Estimates for ideal, clean interfaces

We ran surrogate r2SCAN+rVV10 on zirconium tritelluride (10-1) (P21/m)/bismuth(0001) (R-3m) and found that its work of separation is 0.42 J/m².
We ran surrogate r2SCAN+rVV10 on LiPd(10-11) (P-6m2)/nickel antimonide (10-11) (P63/mmc) and found that its work of separation is 2.19 J/m².
We ran surrogate r2SCAN+rVV10 on NbIr(110) (P4/mmm)/cesium hydride (100) (Fm-3m) (remark: this method failed a lab check: work of separation) and found that its work of separation is 1.21 J/m².
When Cu3Sn(100) (Pmmn)/yttrium scandate (110) (Pnma) is calculated with surrogate r2SCAN+rVV10 (remark: this method failed a lab check: work of separation), the work of separation is 0.95 J/m².
We ran surrogate r2SCAN+rVV10 on PdHg(110) (P4/mmm)/zirconium monotelluride (10-10) (P-6m2) and found that its work of separation is 0.84 J/m².
We ran surrogate r2SCAN+rVV10 on Cmcm Nb2B3(010) on I4/mmm MoSi2(001) and found that its work of separation is 4.67 J/m².
We ran surrogate r2SCAN+rVV10 on P-62m SrP(10-10) on Pm-3m Ca3BiN(110) and found that its work of separation is 0.89 J/m².
We ran surrogate r2SCAN+rVV10 on platinum(111) (Fm-3m)/potassium(100) (Im-3m) and found that its work of separation is 1.81 J/m².